Machine-learning estimates, not calculations

[ML-DFT-HSE06] β-gallium oxide, Re_Ga-Va_O associate (remark: shallow levels aren't counted): (2+/1+) CTL below the CBM = 1.76 eV
[surrogate DFT-HSE06] wurtzite GaN (P63mc), La on Ga's site next to interstitial Be (remark: shallow levels aren't counted): donor ionization energy (1+/0) = 0.01 eV
[surrogate DFT-HSE06] wurtzite aluminum nitride (No. 186), As_N-Va_N associate (remark: shallow levels aren't counted): (2+/1+) CTL below the CBM = 4.51 eV
[ML-DFT-HSE06] wurtzite BeO (P63mc), La on Be's site next to Sr on Be's site (remark: shallow levels aren't counted): (2+/1+) CTL below the CBM = 8.95 eV
[estimated DFT-HSE06] silicon-I, F_Si-S_Si associate (remark: shallow levels aren't counted): donor ionization energy (1+/0) = 0.25 eV
[ML-predicted DFT-HSE06] cubic yttrium oxide (No. 206), Sc_Y-Feᵢ associate (remark: shallow levels aren't counted): donor ionization energy (1+/0) = 1.86 eV
[ML-DFT-HSE06] diamond-cubic germanium, La_Ge-Fᵢ associate (remark: shallow levels aren't counted): (0/1-) CTL below the CBM = 0.2 eV
[ML-estimated DFT-HSE06] HZO (No. 7), In_Zr-Sr_Hf associate, ordered alloy phase (remark: shallow levels aren't counted): (2+/1+) CTL below the CBM = 5.19 eV
[ML-DFT-HSE06] zinc blende indium phosphide, pair made of Sc at the In position and vanadium in an interstitial position (remark: shallow levels aren't counted): (3+/2+) CTL below the CBM = 1.01 eV
[ML-estimated DFT-HSE06] monoclinic hafnium oxide, Ba_Hf-Nᵢ associate (remark: shallow levels aren't counted): (3-/5-) CTL below the CBM = 1.52 eV
[estimated DFT-HSE06] tetragonal strontium titanate, Nb_Ti-Nᵢ associate (remark: shallow levels aren't counted): (4+/3+) CTL below the CBM = 2.58 eV
[ML-DFT-HSE06] α-alumina (No. 167), Ba_Al-Si_Al associate (remark: shallow levels aren't counted): (3+/2+) CTL below the CBM = 8.09 eV
[ML-DFT-HSE06] cubic BAs (F-43m), C on As's site next to O on As's site (remark: shallow levels aren't counted): (1-/2-) CTL below the CBM = 0.06 eV
[ML-DFT-HSE06] 4H-silicon carbide, B_C-Ga_C associate (remark: shallow levels aren't counted): (1-/2-) CTL below the CBM = 1.07 eV